a-B24.7Ca10.9Al7.8O50.4N6.2 by ML-r2SCAN with HSE06's shift (remark: a learned potential made the glass; this method failed a lab check) → estimated Tauc gap 5.9 eV
interface of In0.5Ga0.5As0.5P0.5 with InAlP (In content 56.25%), strained to GaAs (001) by ML-HSE06+SOC (remark: this method failed a lab check) → electron barrier from the first layer into the second 0.3 eV